Values estimated by a neural network (not simulated directly).

| compound | space group | system | method | remark | result |
|---|---|---|---|---|---|
| Al₂Te₅ | C2/m, No. 12 | F on the Te site, growth conditions giving the lowest defect formation energy | ML-r2SCAN+rVV10 with HSE06 band edges | further charges may be stable | formation energy with Fermi level in mid gap 1.3 eV |
| GaAl3Sb4 | P-43m | Sb on Ga's site, in the growth that favours it most | ML-r2SCAN+rVV10 with HSE06 band edges | further charges may be stable | formation energy with Fermi level in mid gap 1.4 eV |
| Sr24Hf5ZrO36 | P-3 | La on Sr's site | an ML model of the study of a defect (r2SCAN, against HSE06's band edges) | further charges may be stable | defect's formation energy in mid-gap, under the growth that favours it -1.5 eV |
| Li3Tl2AgS3 | Pnma | interstitial H, in the growth that favours it most | ML-r2SCAN+rVV10 with HSE06 band edges | further charges may be stable | formation energy with Fermi level in mid gap 1.5 eV |
| Mg3Zn2O5 | R-3m | interstitial H | an ML model of the study of a defect (r2SCAN, against HSE06's band edges) | further charges may be stable | defect's formation energy in mid-gap, under the growth that favours it 1.4 eV |
| SnS | P4332 | interstitial S, in the growth that favours it most | ML-r2SCAN+rVV10 with HSE06 band edges | further charges may be stable | formation energy with Fermi level in mid gap 1.3 eV |
| MnP4 | Cc | S on P's site, in the growth that favours it most | ML-r2SCAN with HSE06 band edges | further charges may be stable | formation energy with Fermi level in mid gap 1.1 eV |
| MgP2 | P43212 | C on P's site, in the growth that favours it most | ML-r2SCAN with HSE06 band edges | further charges may be stable | formation energy with Fermi level in mid gap 2.3 eV |
| Hg₂Se₃Zn | Cc, No. 9 | Zn-site vacancy, growth conditions giving the lowest defect formation energy | ML-r2SCAN+rVV10 with HSE06 band edges | further charges may be stable | formation energy with Fermi level in mid gap 1.3 eV |
| BeGaSe₂ | I4̄2d, No. 122 | Mn on the Be site, growth conditions giving the lowest defect formation energy | ML-r2SCAN with HSE06 band edges | further charges may be stable | formation energy with Fermi level in mid gap 0.1 eV |
| Al₂As₄GeZn | P2₁, No. 4 | C interstitial defect, growth conditions giving the lowest defect formation energy | ML-r2SCAN with HSE06 band edges | further charges may be stable | formation energy with Fermi level in mid gap 3.9 eV |
| GeSe₂ (germanium diselenide) | I4̄2d, No. 122 | As on the Se site, growth conditions giving the lowest defect formation energy | ML-r2SCAN+rVV10 with HSE06 band edges | further charges may be stable | formation energy with Fermi level in mid gap 0.9 eV |
| KNa₂NiO₂ | Pmn2₁, No. 31 | In on the Ni site, growth conditions giving the lowest defect formation energy | ML-r2SCAN with HSE06 band edges | further charges may be stable | formation energy with Fermi level in mid gap 1.5 eV |
| LaP₃Si | P2₁/c, No. 14 | Si-site vacancy, growth conditions giving the lowest defect formation energy | ML-r2SCAN with HSE06 band edges | further charges may be stable | formation energy with Fermi level in mid gap 1.5 eV |
| Ba₃O₉Te₂ | P6₃/mmc, No. 194 | F on the O site, growth conditions giving the lowest defect formation energy | ML-r2SCAN with HSE06 band edges | further charges may be stable | formation energy with Fermi level in mid gap 0.9 eV |
| AlBiO₃ | R3c, No. 161 | Mg on the Al site | an ML model of the study of a defect (r2SCAN, against HSE06's band edges, with one trapped carrier's self-interaction removed) | further charges may be stable | defect's formation energy in mid-gap, under the growth that favours it -0.1 eV |
| ILuO₃S | P2₁/m, No. 11 | native O interstitial, growth conditions giving the lowest defect formation energy | ML-r2SCAN with HSE06 band edges | further charges may be stable | formation energy with Fermi level in mid gap 1.8 eV |
| GeInO₃ | C2/c, No. 15 | Ge antisite on the In site, growth conditions giving the lowest defect formation energy | ML-r2SCAN with HSE06 band edges | further charges may be stable | formation energy with Fermi level in mid gap 0.5 eV |
| GeO₆Se₂ | P2₁/c, No. 14 | Cl on the O site, growth conditions giving the lowest defect formation energy | ML-r2SCAN with HSE06 band edges | further charges may be stable | formation energy with Fermi level in mid gap 2.4 eV |
| C₁₀H₁₁NOS | P1̄, No. 2 | H antisite on the N site, growth conditions giving the lowest defect formation energy | ML-r2SCAN with HSE06 band edges | further charges may be stable | formation energy with Fermi level in mid gap 0.8 eV |
| LaO₂TeY | I4mm, No. 107 | W on the Te site, growth conditions giving the lowest defect formation energy | ML-r2SCAN with HSE06 band edges | further charges may be stable | formation energy with Fermi level in mid gap 3.8 eV |
| SnTe (tin telluride) | Pnma, No. 62 | F on the Te site, growth conditions giving the lowest defect formation energy | ML-r2SCAN+rVV10 with HSE06 band edges | further charges may be stable | formation energy with Fermi level in mid gap 1.1 eV |
| Ca3Cu2Zn2As4 | P-3m1 | Na on Ca's site, in the growth that favours it most | ML-r2SCAN with HSE06 band edges | further charges may be stable | formation energy with Fermi level in mid gap -0.6 eV |
| Be₄CdTe₅ | I4̄m2, No. 119 | Se on the Te site | an ML model of the study of a defect (r2SCAN+rVV10, against HSE06's band edges) | further charges may be stable | defect's formation energy in mid-gap, under the growth that favours it 0.0 eV |
| Ca2SrWO6 | R-3 | Cl on O's site, in the growth that favours it most | ML-r2SCAN with HSE06 band edges | further charges may be stable | formation energy with Fermi level in mid gap 0.4 eV |
| Nb₂NiRuSn₂ | I4̄2d, No. 122 | Te interstitial defect, growth conditions giving the lowest defect formation energy | ML-r2SCAN with HSE06 band edges | further charges may be stable | formation energy with Fermi level in mid gap 3.3 eV |
| Rh₂Se₄Zn | Fd3̄m, No. 227 | Fe on the Rh site, growth conditions giving the lowest defect formation energy | ML-r2SCAN with HSE06 band edges | further charges may be stable | formation energy with Fermi level in mid gap 0.5 eV |
| YPaO4 | I41/amd | N on O's site | an ML model of the study of a defect (r2SCAN, against HSE06's band edges) | further charges may be stable | defect's formation energy in mid-gap, under the growth that favours it 1.6 eV |
| MgZnSe2 | I-42d | interstitial H, in the growth that favours it most | ML-r2SCAN+rVV10 with HSE06 band edges | further charges may be stable | formation energy with Fermi level in mid gap 2.0 eV |
| Ta2O5 | Cm | Mg on Ta's site, in the growth that favours it most | ML-r2SCAN with HSE06 band edges | further charges may be stable | formation energy with Fermi level in mid gap 2.1 eV |
| Br₁₁CsNb₄ | Pmma, No. 51 | Te on the Br site, growth conditions giving the lowest defect formation energy | ML-r2SCAN+rVV10 with HSE06 band edges | further charges may be stable | formation energy with Fermi level in mid gap 0.4 eV |
| BiB₃O₆ (bismuth triborate) | P2₁/c, No. 14 | H interstitial defect, growth conditions giving the lowest defect formation energy | ML-r2SCAN with HSE06 band edges | further charges may be stable | formation energy with Fermi level in mid gap 0.8 eV |